Estimates, from a fitted model

The ML-estimated melting point of Y2Se3 is 2027 K.
The ML-estimated a-axis length of Pr3SnBr0.045N0.855O0.05 (Pm-3m) is 5.134 Å.